# Predictions of a model fitted to DFT for known or invented materials

compound & symmetry & method & predicted volume deformation potential of the minimum direct band gap [eV] \\
\hline
NaCoF6 & R-3 & ML-DFT (r2SCAN) & 0.46 \\
MgSnSb2 & I-42d & ML-r2SCAN+rVV10 & -5.10 \\
C4H4TeN4O6 & Pmna & ML-r2SCAN+rVV10 & 1.27 \\
Cs2Li2AlCl3F4 & P4/nmm & ML-DFT (r2SCAN) & -4.63 \\
C6H5NO5Se & P-1 & ML-r2SCAN+rVV10 & 1.12 \\
C12H6N4O2Zn & Pc & ML-r2SCAN+rVV10 & 1.57 \\
metaarsenic acid (HAsO3) & P-1 & ML-r2SCAN+rVV10 & -1.12 \\